{"compound": "trigonal MnGa₄Al₅", "space_group": "P321, no. 150", "method": "ML-r2SCAN", "permittivity at 633 nm (ε1)": -13.3}
{"compound": "rhombohedral Sr₂CaPt₇Si₂", "space_group": "R3̄m, no. 166", "method": "ML-r2SCAN", "lowest plasma frequency [eV]": 3.16}
{"compound": "TmFe3(BO3)4", "space_group": "Cm", "method": "ML-r2SCAN+U and HSE06", "strongest infrared line's intensity [km/mol]": 4936}
{"compound": "monoclinic Li₄Sr₂CaTi₂N₆", "space_group": "Cm, no. 8", "method": "ML-r2SCAN", "magnetic moment [μB/atom]": 0.000}
{"compound": "monoclinic Sc₃V₃Si₂Sn₄O₂₄", "space_group": "C2/m, no. 12", "method": "ML-r2SCAN", "refractive index": 2.09}
{"compound": "cubic Ba₂BiSbO₆", "space_group": "Fm3̄m, no. 225", "method": "ML-r2SCAN", "elastic constant (C44) [GPa]": 57.2}
{"compound": "ScZr2NbO", "space_group": "P4/mmm", "method": "ML-r2SCAN", "Poisson ratio": 0.282}
{"compound": "BaGa2TeS", "space_group": "Pnma", "method": "ML-r2SCAN+rVV10 and r2SCAN", "strongest infrared line's intensity [km/mol]": 352}
{"compound": "strontium pyroantimonate weberite", "method": "ML-r2SCAN shifted to the HSE06 gap", "birefringence at 589 nm": 0.0149}
{"compound": "trigonal Mn₂Al₂Cr₄Si₂P₃", "space_group": "P3̄m1, no. 164", "method": "ML-r2SCAN", "sunlight absorbed by an opaque piece [%]": 51.1}
{"compound": "monoclinic Ba₂Ge₂Bi", "space_group": "P2₁/c, no. 14", "method": "ML-r2SCAN+rVV10", "highest longitudinal phonon frequency at gamma [cm-1]": 225}
{"compound": "NaCrSnSe4", "space_group": "Imma", "method": "ML-r2SCAN", "isochoric specific heat at 298 K [J/(g K)]": 0.323}
{"compound": "rhombohedral Nb₅MoB₁₂", "space_group": "R3̄m, no. 166", "method": "ML-r2SCAN", "density [g/cm³]": 6.81}
{"compound": "rhombohedral scandium bromide (ScBr₃)", "space_group": "R3̄, no. 148", "method": "ML-r2SCAN + SOC", "valence spin splitting coefficient α [eV Å]": 0.0000}
{"compound": "tetragonal Ag₄Zn₄Co", "space_group": "I4/mmm, no. 139", "method": "ML-r2SCAN", "sunlight absorbed by an opaque piece [%]": 26.1}
{"compound": "orthorhombic LaMg₇Ni₅", "space_group": "Imm2, no. 44", "method": "ML-r2SCAN", "absorption of a small sphere in water (400 to 700 nm) [μm²/μm³]": 17.5}
{"compound": "tetragonal Mn₅(PO₄)₄", "space_group": "I4₁cd, no. 110", "method": "ML-r2SCAN+U", "magnetisation [T]": 0.579}
{"compound": "monoclinic BiIn₃S₄", "space_group": "Cc, no. 9", "system": "ruthenium-for-indium substitution (Ru_In)", "method": "ML-HSE06", "remark": "further charges may be stable", "transition level below conduction band (+1/0) [eV]": 0.28}
{"compound": "KZr2(AsO4)3", "space_group": "R-3c", "method": "ML-r2SCAN", "widest phonon gap [cm-1]": 314}
{"compound": "LiCd2AlS4", "space_group": "Pmn21", "method": "ML-r2SCAN+rVV10 shifted to the HSE06 gap", "refractive index at 589 nm": 2.23}
{"compound": "LaZr2Rh", "space_group": "Cmcm", "method": "ML-r2SCAN", "highest phonon frequency [cm-1]": 192}
{"compound": "FeSbO4", "space_group": "P3121", "method": "ML-r2SCAN+U", "vibrational free energy (298 K) [meV/atom]": 39}
{"compound": "orthorhombic YSbSn", "space_group": "Cmcm, no. 63", "method": "ML-r2SCAN+rVV10", "reflectance (650 nm) [%]": 55.5}
{"compound": "amorphous Hf54W28Ti9Ge9 oxide", "method": "ML-r2SCAN with HSE06's shift", "remark": "a learned potential made the glass; this method failed a lab check", "refractive index at 633 nm": 2.009}
{"compound": "tetragonal MgIn₂GeAs₄", "space_group": "I4̄2m, no. 121", "method": "ML-r2SCAN+rVV10 and r2SCAN", "electron polaron binding [meV]": 2}
{"compound": "monoclinic Sc₅ZrP₆", "space_group": "C2/m, no. 12", "method": "ML-r2SCAN", "interband ε2 (0.5 eV)": 3.22}
{"compound": "ThMg7B16", "space_group": "P6/mmm", "method": "ML-r2SCAN", "lowest plasmon [eV]": 16.7}
{"compound": "Sc6Ni2Au", "space_group": "Immm", "method": "ML-r2SCAN", "interband ε2 (1 eV)": 35.6}
{"compound": "monoclinic MoIr₂O₅", "space_group": "Cc, no. 9", "method": "ML-r2SCAN", "size of the spin polarisation at Fermi level [%]": 1.9}
{"compound": "Ca3LaCo8P8", "space_group": "P4/mmm", "method": "ML-r2SCAN", "reflectance (650 nm) [%]": 47.1}
{"compound": "orthorhombic SeGeS₂", "space_group": "Pmc2₁, no. 26", "method": "ML-r2SCAN+rVV10", "estimated least direct gap with spin-orbit coupling [eV]": 1.03}
{"compound": "orthorhombic MgLaAsSe", "space_group": "Pmc2₁, no. 26", "method": "ML-r2SCAN+rVV10 shifted to the HSE06 gap", "refractive index at 589 nm (along c)": 3.32}